{"formula": "Si(111)/CuGa2 interface, with segregated O", "xc": "ML-r2SCAN with HSE06 band edges", "remark": "this method failed a lab check", "n-type barrier height [eV]": 0.6}
{"formula": "6H-SiC(000-1)/ZrCr2 interface", "xc": "ML-r2SCAN with HSE06 band edges", "remark": "this method failed a lab check", "n-type barrier height [eV]": 1.5}
{"formula": "β-Ga2O3(100)/NbRh interface", "xc": "ML-r2SCAN with HSE06 band edges", "remark": "this method failed a lab check", "n-type barrier height [eV]": 0.3}
{"formula": "ErAu2 on GaSb(001)", "xc": "ML-r2SCAN with HSE06 band edges", "remark": "this method failed a lab check; 4f levels left out", "n-type barrier height [eV]": 0.2}
{"formula": "GaN(0001)/TiIr interface", "xc": "ML-r2SCAN with HSE06 band edges", "remark": "this method failed a lab check", "n-type barrier height [eV]": 0.8}
{"formula": "AlN(000-1)/VPd3 interface", "xc": "ML-r2SCAN with HSE06 band edges", "remark": "this method failed a lab check", "n-type barrier height [eV]": 2.8}
{"formula": "β-Ga2O3(100)/Ta2Si interface", "xc": "ML-r2SCAN with HSE06 band edges", "remark": "this method failed a lab check", "n-type barrier height [eV]": 0.3}
{"formula": "6H-SiC(0001)/Nb3Pb interface", "xc": "ML-r2SCAN with HSE06 band edges", "remark": "this method failed a lab check", "n-type barrier height [eV]": 0.7}
{"formula": "SiGe(001)/YCu5 interface", "xc": "ML-r2SCAN with HSE06 band edges", "remark": "this method failed a lab check", "n-type barrier height [eV]": 0.4}
{"formula": "Si(110)/TaMoN interface, with segregated Se", "xc": "ML-r2SCAN with HSE06 band edges", "remark": "this method failed a lab check", "n-type barrier height [eV]": 0.4}
{"formula": "BeTe(001)/AuSb2 interface", "xc": "ML-r2SCAN with HSE06 band edges", "remark": "this method failed a lab check", "n-type barrier height [eV]": 1.9}
{"formula": "diamond(001)/MoPt2Si3 interface", "xc": "ML-r2SCAN with HSE06 band edges", "remark": "this method failed a lab check", "n-type barrier height [eV]": 4.6}
{"formula": "InAlP2(110)/Na interface", "xc": "ML-r2SCAN with HSE06 band edges", "remark": "this method failed a lab check", "n-type barrier height [eV]": 0.9}
{"formula": "GaSb(001)/LaH2 interface", "xc": "ML-r2SCAN with HSE06 band edges", "remark": "this method failed a lab check", "n-type barrier height [eV]": 0.0}
{"formula": "SiGe(001)/Zr3Cu4Si2 interface", "xc": "ML-r2SCAN with HSE06 band edges", "remark": "this method failed a lab check", "n-type barrier height [eV]": 0.5}
{"formula": "Ge(001)/LaRh2 interface", "xc": "ML-r2SCAN with HSE06 band edges", "remark": "this method failed a lab check", "n-type barrier height [eV]": 0.4}